Surrogate-model predictions for real and hypothetical materials:

Task: estimate the ML-GW (G0W0@r2SCAN) result for hexagonal Cs₆Y₃STe (P6₃mc, no. 186).
Answer: predicted energy band gap 0.59 eV